## Zn9Au2Y (I41/amd), (100) surface plane
ML-RPBE results
H adsorption energy (RPBE): -0.1 eV

## BiLaBa2O6 (P21/c), (010) surface plane
ML-r2SCAN+U results
ionisation energy: 5.3 eV

## Al2In6B3As8P (P-43m)
ML-r2SCAN+rVV10 results
αV/3 at 300 K: 5 ppm/°C

## In4HgAs4Se (R3m), point defect Rh_Hg
ML-HSE06 hybrid DFT results
remark: further charges may be stable
charge-state transition level (0/-) referenced to the VBM: 0.5 eV

## Sr2Zn2Dy2NiAl2O11 (C2/m)
ML-HSE06 hybrid DFT results
remark: 4f levels left out
predicted band gap: 3.9 eV

## MnMgBi2O6 (C2/c)
ML-r2SCAN+U and HSE06 results
low-frequency dielectric constant: 43

## monolayer MoTe2 on Sn(100)
ML-r2SCAN+rVV10 with HSE06 band edges results
remark: this method failed a lab check
electron barrier height: 0.6 eV

## LaP3O9 (C2221)
ML-r2SCAN meta-GGA results
remark: without LO-TO splitting
highest optical phonon frequency at Γ: 1302 cm-1

## SrGeAsP (Pnma)
ML-r2SCAN+rVV10 results
hole eff. mass: 0.4 m₀

## monolayer SnSe2 on TiTe2
ML-r2SCAN+rVV10 with HSE06 band edges results
remark: this method failed a lab check
electron barrier height: 0.2 eV

## Rh2KSb2 (I4/mmm)
ML-r2SCAN+rVV10 results
E_form: -0.5 eV per atom

## SrLi4Si2PbS8 (P21/m)
ML-GGA-PBEsol results
predicted band gap: 2.7 eV